Estimates, from a fitted model

Columns: ML-estimated heat conductivity [W/(m K)]; ML-estimated bulk modulus K [GPa]
NaScI4O12: 1.09 32.3
Na3Co2Se4: 1.63 29.2
Zr2La6N3Cl17: 0.86 42.4
ZnScN2: 8.8 162
Cs0.08Rb0.92CeO2: 1.97 72
Yb2Dy2Lu2Se6O21: 2.28 79
RhSi0.6Ge0.4: 9.8 187
Ag0.6Tl0.4SbSe2: 0.404 30.0
CoI3: 1.08 14.0
Nb0.9W0.1B2: 73 301
BiTl9Se6: 0.368 27.7
Bi9Au4Ca9 (Pbam): 13.1 45.2
BaTl2Cu2SnS5: 0.486 37.0
K3Bi2I6Cl3: 0.276 14.2
Zr0.9Y0.1O1.926: 2.93 183
Ba3Ge2Te6: 0.69 24.8
ZrCoP0.9As0.1: 6.8 186
LiDyS2: 2.65 51
Ni2Li3Sb4F27: 1.90 26.3
CsAl0.05Ga0.95Te2: 0.81 14.5
Hg4CeP12: 1.92 54
Ag3Li5I8: 0.403 17.3
CoSeS: 6.7 93
Cs2Se: 0.78 13.8
AgBiO2 (Fm-3m): 1.61 64
LiY0.5Rh0.5F4 (I41/a): 1.93 67
GaKTe2: 1.27 19.9
KNdAl4Se8: 0.84 27.7
BiSnTi: 10.8 78
PrKGeO4: 2.23 80
Gd5Er3O12: 4.21 138
RhLiAs: 13.7 91